A fitted model's guesses for possibly hypothetical materials (not first-principles results)

Compound, Symmetry, System, Functional, Remark, Charge-state transition level (0/−) referenced to the VBM [eV]
Ag2BeSnSe4, #82, gallium replacing tin, ML-r2SCAN+rVV10 with HSE06 band edges, further charges may be stable, 0.05
K2Zn(H2P2O7)2·2H2O, #2, nitrogen replacing oxygen, ML-DFT-HSE06, further charges may be stable, 2.51
Li15Mg4Zn6F35, P1, interstitial H, ML-r2SCAN with HSE06 band edges, further charges may be stable, 5.81
Bi2Si3O9, #176, lead replacing bismuth, ML-DFT-HSE06, further charges may be stable, 1.04